{"formula": "Au in the Ta matrix (T = 550 K)", "xc": "ML-r²SCAN", "free energy change per solute atom on segregation from the bulk to grain boundaries [eV]": -0.55}
{"formula": "H in Al at 850 K", "xc": "ML-r²SCAN", "free energy change per solute atom on segregation from the bulk to grain boundaries [eV]": -0.18}
{"formula": "V in the Ni matrix (T = 550 K)", "xc": "ML-r²SCAN", "free energy change per solute atom on segregation from the bulk to grain boundaries [eV]": -0.19}
{"formula": "Ni in the Ti matrix (T = 600 K)", "xc": "ML-r²SCAN", "free energy change per solute atom on segregation from the bulk to grain boundaries [eV]": -0.63}
{"formula": "Sn in Co at 850 K", "xc": "ML-r²SCAN", "free energy change per solute atom on segregation from the bulk to grain boundaries [eV]": -0.63}
{"formula": "W in the Al matrix (T = 750 K)", "xc": "ML-r²SCAN", "free energy change per solute atom on segregation from the bulk to grain boundaries [eV]": -0.35}
{"formula": "Sr in the Ti matrix (T = 650 K)", "xc": "ML-r²SCAN", "free energy change per solute atom on segregation from the bulk to grain boundaries [eV]": -0.48}
{"formula": "Zn in the Ir matrix (T = 700 K)", "xc": "ML-r²SCAN", "free energy change per solute atom on segregation from the bulk to grain boundaries [eV]": -0.31}
{"formula": "Bi in the Co matrix (T = 450 K)", "xc": "ML-r²SCAN", "free energy change per solute atom on segregation from the bulk to grain boundaries [eV]": -1.07}
{"formula": "Ge in Cu at 800 K", "xc": "ML-r²SCAN", "free energy change per solute atom on segregation from the bulk to grain boundaries [eV]": -0.38}
{"formula": "Cr in W at 650 K", "xc": "ML-r²SCAN", "free energy change per solute atom on segregation from the bulk to grain boundaries [eV]": -0.61}
{"formula": "Br in Pt at 650 K", "xc": "ML-r²SCAN", "free energy change per solute atom on segregation from the bulk to grain boundaries [eV]": -0.98}
{"formula": "Cr in the Rh matrix (T = 600 K)", "xc": "ML-r²SCAN", "free energy change per solute atom on segregation from the bulk to grain boundaries [eV]": -0.11}
{"formula": "Au in the Cu matrix (T = 650 K)", "xc": "ML-r²SCAN", "free energy change per solute atom on segregation from the bulk to grain boundaries [eV]": -0.33}
{"formula": "Ru in the Ni matrix (T = 500 K)", "xc": "ML-r²SCAN", "free energy change per solute atom on segregation from the bulk to grain boundaries [eV]": -0.23}
{"formula": "Pt in Al at 850 K", "xc": "ML-r²SCAN", "free energy change per solute atom on segregation from the bulk to grain boundaries [eV]": -0.55}
{"formula": "Ta in the Ti matrix (T = 400 K)", "xc": "ML-r²SCAN", "free energy change per solute atom on segregation from the bulk to grain boundaries [eV]": -0.20}
{"formula": "Zr in the Mo matrix (T = 750 K)", "xc": "ML-r²SCAN", "free energy change per solute atom on segregation from the bulk to grain boundaries [eV]": -0.60}
{"formula": "Ir in Al at 650 K", "xc": "ML-r²SCAN", "free energy change per solute atom on segregation from the bulk to grain boundaries [eV]": -0.63}
{"formula": "Tl in the Ni matrix (T = 650 K)", "xc": "ML-r²SCAN", "free energy change per solute atom on segregation from the bulk to grain boundaries [eV]": -0.97}
{"formula": "Ru in the Pd matrix (T = 700 K)", "xc": "ML-r²SCAN", "free energy change per solute atom on segregation from the bulk to grain boundaries [eV]": -0.16}
{"formula": "O in the Ni matrix (T = 850 K)", "xc": "ML-r²SCAN", "free energy change per solute atom on segregation from the bulk to grain boundaries [eV]": -1.27}
{"formula": "C in the Ni matrix (T = 500 K)", "xc": "ML-r²SCAN", "free energy change per solute atom on segregation from the bulk to grain boundaries [eV]": -0.82}
{"formula": "Pd in the Co matrix (T = 550 K)", "xc": "ML-r²SCAN", "free energy change per solute atom on segregation from the bulk to grain boundaries [eV]": -0.31}
{"formula": "Pt in the Rh matrix (T = 550 K)", "xc": "ML-r²SCAN", "free energy change per solute atom on segregation from the bulk to grain boundaries [eV]": -0.22}
{"formula": "B in Ru at 650 K", "xc": "ML-r²SCAN", "free energy change per solute atom on segregation from the bulk to grain boundaries [eV]": -1.65}
{"formula": "O in the Cu matrix (T = 750 K)", "xc": "ML-r²SCAN", "free energy change per solute atom on segregation from the bulk to grain boundaries [eV]": -0.81}
{"formula": "Sn in the Cu matrix (T = 400 K)", "xc": "ML-r²SCAN", "free energy change per solute atom on segregation from the bulk to grain boundaries [eV]": -0.63}
{"formula": "Tl in the Al matrix (T = 900 K)", "xc": "ML-r²SCAN", "free energy change per solute atom on segregation from the bulk to grain boundaries [eV]": -0.73}
{"formula": "La in the Ag matrix (T = 600 K)", "xc": "ML-r²SCAN", "free energy change per solute atom on segregation from the bulk to grain boundaries [eV]": -0.93}
{"formula": "K in the Ni matrix (T = 600 K)", "xc": "ML-r²SCAN", "free energy change per solute atom on segregation from the bulk to grain boundaries [eV]": -2.01}